A fitted model's guesses (not simulated directly)

With ML-r²SCAN, we obtain for orthorhombic Pd2AgAu2 in Cmmm, No. 65 a DOS at EF with SOC of 0.368 per eV per atom.

With ML-r²SCAN, we obtain for Pt2NiSb in Pmmn a DOS at EF with SOC of 0.582 per eV per atom.